# Surrogate-model predictions (not first-principles results)

Calculations on R3m BaTiO3(11-20) on I-42d CuGaS2(101), fit 2 with ML-r²SCAN+rVV10 with HSE06 band edges yield a VBO (BaTiO₃ relative to CuGaS₂) of -2.57 eV.
Calculations on orthorhombic KCuO₂(010) grown on orthorhombic BaPdS₂(110) with ML-r²SCAN+rVV10 with HSE06 band edges yield a VBO (KCuO₂ relative to BaPdS₂) of -1.76 eV.
With ML-r²SCAN+rVV10 with HSE06 band edges, we obtain for Fddd Sc2S3(001) on P2/c ScTaO4(110) a VBO (Sc₂S₃ relative to ScTaO₄) of 2.63 eV.
With ML-r²SCAN+rVV10 with HSE06 band edges, we obtain for orthorhombic SrBi₂Ta₂O₉(100) grown on NaCl-type LiI(100) a VBO (SrBi₂Ta₂O₉ relative to LiI) of -1.77 eV.